Estimates for ideal, clean interfaces

Compound  Method  Remark  Work of separation [J/m²]
P63/mmc CrSb(10-10) on Pm-3m PaIr3(100)  ML-predicted r2SCAN+rVV10  -  3.44
Pt (111)/Sr3Sn2O7 (100) interface  ML-predicted r2SCAN+rVV10  this method failed a lab check: work of separation  1.08
Ir (111)/TaSi2 (11−21) (C40 structure) interface  ML-predicted r2SCAN+rVV10  this method has passed no lab check, and failed one on pairs that react  5.03
LaCu2 (10-10)/TaB2 (10-12) interface  ML-predicted r2SCAN+rVV10  -  3.07